Ba6N2Se3 (I4/mmm, no. 139) / ML-r²SCAN + SOC / k-linear spin-splitting coefficient of the valence band 0.0000 eV Å
Ti5PS3 (P63/mcm, no. 193) / ML-r²SCAN / v_F,rms 2.65 ×10⁵ m/s
TbCr (Pm-3m, no. 221) / ML-r²SCAN / reflection dip wavelength λ_dip 511 nm
RuW3O3 (Cmcm, no. 63) / ML-r²SCAN / absorptive part of the interband relative permittivity at 1.25 eV 14.5
BaB2SbAu8 (Imma) / ML-r²SCAN / absorptive part of the interband relative permittivity at 5 eV 5.93
Mg6In2SnRu3 (P63mc, no. 186) / ML-r²SCAN / absorptive part of the interband relative permittivity at 0.75 eV 35.8
YAgW2O8 (C2/m, no. 12) / ML-r²SCAN / F_vib(600 K) -62 meV atom⁻¹
Cu2Au3Zn3 (P-62m, no. 189) / ML-r²SCAN / absorptive part of the interband relative permittivity at 2 eV 12.9
OCrSnSe5 (Cmmm, no. 65) / ML-r²SCAN+rVV10 / Fermi-level spin polarization magnitude 1.0 %
melt-quenched amorphous Al2O3-Y2O3-La2O3-HfO2 (14.8 mol% HfO2, 13 mol% Y2O3 and 12 mol% La2O3, balance Al2O3) / ML-r²SCAN+rVV10 (remark: a learned potential made the glass) / mean cation coordination number 5.23
Ru3Zr2Ni2 (C2/c) / ML-r²SCAN / elastic modulus 199 GPa
SrMgAsF (P4/nmm, no. 129) / ML-r²SCAN / F_vib(100 K) 31.5 meV atom⁻¹
La4Au2O (I4/mmm, no. 139) / ML-r²SCAN / volume-normalized absorption cross section of a small nanosphere in water (700–1350 nm) 6.51 μm²/μm³
Sn3Sb2SeI4 (R3m, no. 160) / ML-r²SCAN+rVV10 / spacing of the two lowest CBs 0.33 eV
LaNi3Ge2 (P63/mmc, no. 194) / ML-r²SCAN / atomic volume 16.2 Å³/atom
Na3ReO2(CN)4 (P-1, no. 2) / ML-r²SCAN / mean acoustic wave velocity 2.20 km/s